Learned estimates of DFT results (not simulated directly):

Pt₂Si/BeTe(001) Schottky contact; ML-r²SCAN; interfacial energy γ 1.01 J m-2
NiAs/InAlAs₂(001) Schottky contact; ML-r²SCAN; interfacial energy γ 0.92 J m-2
VPd₃/6H-SiC(0001̄) Schottky contact; ML-r²SCAN; interfacial energy γ 0.91 J m-2
Ru₂B₃/ZnS(001) Schottky contact; ML-r²SCAN; interfacial energy γ 1.47 J m-2